KSr5Ni8Cs4Ge7As5 [P4mm] by ML-r2SCAN meta-GGA → K$_{0}$ 27.7 GPa
TlAgTe (100) on a CdAs$_{2}$ (100) substrate, lattice match 2 by ML-r2SCAN+rVV10 with HSE06 band edges → E$_{v}$(TlAgTe) - E$_{v}$(CdAs$_{2}$) 0.07 eV
film of Ba$_{2}$Nb$_{5}$O$_{9}$ (001) on RbTmS$_{2}$ (0001) by ML-r2SCAN+rVV10 with HSE06 band edges (remark: this method failed a lab check; 4f levels left out) → n-type SBH 2.88 eV
Cu [Fm-3m], dilute Ga solute by ML-r2SCAN meta-GGA → solution energy referenced to the solute's elemental chemical potential -0.45 eV
Y$_{2}$Ni$_{4}$ZnGa$_{3}$ [P$\bar{4}$m2] by ML-r2SCAN meta-GGA → estimated band-gap energy 0.00 eV
Sc$_{2}$S$_{3}$ [Fddd], vanadium incorporated on the scandium sublattice, at the defect's most favorable μ limit by ML-r2SCAN+rVV10 with HSE06 band edges (remark: further charges may be stable) → formation energy with the Fermi level at midgap 0.41 eV
WRhTeO$_{6}$ [P4$_{2}$nm] by ML-r2SCAN+U (remark: without LO-TO splitting) → ω$_{max}$(Γ) 829 cm⁻¹
Ba5Au4 [Cmce] by ML-DFT (PBEsol) → K$_{0}$ 28.8 GPa